A fitted model's guesses for possibly hypothetical materials (not simulated directly)

[ML-r2SCAN] NaIrAsO6 (P-31c): hole mass = 4 m_e
[ML-r2SCAN+U] KPb2Mg2V3O12 (I41/acd): shear modulus = 50 GPa
[ML-r2SCAN] K2Zr4O3N3 (P4/mmm): bulk modulus = 136 GPa
[ML-r2SCAN] body-centered cubic elemental tantalum, dilute solid solution of gallium: heat of solution from its element = -0.4 eV
[ML-r2SCAN+rVV10] Zr0.54Pb0.46O1.54 glass (remark: a learned potential made the glass): Young's modulus = 59 GPa
[ML-HSE06] V2O3(SeO4)2 (C2/c), point defect H_i (remark: further charges may be stable): transition level above valence band (+1/0) = 2.2 eV
[ML-r2SCAN+rVV10 with HSE06 band edges] ZnO(11-20) (P63mc)/NdPdBi(110) (F-43m) (remark: 4f levels left out): valence offset (film less substrate) = -2.7 eV
[ML-r2SCAN+rVV10 with HSE06 band edges] CdZnTe2(001) (P-4m2) [zincblende (100)] contacted by NbRh3(100) (Pm-3m) (remark: this method failed a lab check): electron barrier = 0.9 eV